Estimates, from a fitted model

Each compound, then its ML-estimated melting temperature T_m [K]
Cs2Sn(AsSe3)2 is 774
NaIn5 is 505
CsAsO3 is 887
Ga0.91Bi0.09 is 443
K2Cu3Ge4O12 [P-1, no. 2] is 1341
GdCrSe3 is 1611
Er26Sn9Ru8 is 1538
Y2V12As7 is 1937
Mg57Pd13 is 945
Zn2CdAu7 is 999
EuSe3 is 1163
ordered Ba0.25Ca0.75F2 is 1511
Sr3MoO6 is 2267
K3LaBr6 is 895
AlCr4AgS8 is 1582
Sm26Al9Co8 is 1000
CsLiO is 913
Lu26Ni8Sn9 is 1524
NaSmSe2 is 1669
NiSn3 is 825
V3Sb3S4Se3 is 1187
Na4ZnGaHgTe5 is 922
Al2Mn [P6/mmm, no. 191] is 1448
DyAl2Au2 is 1662
Zn4GeSe6 is 1336
Cs3NdF6 is 1178
Sn3Ni2 is 1119
SrICl is 975
Cd2S is 1003
BIr2 is 1899
Pd2Sc [I4/mmm, no. 139] is 1767
Tl2Si(AsS3)2 is 733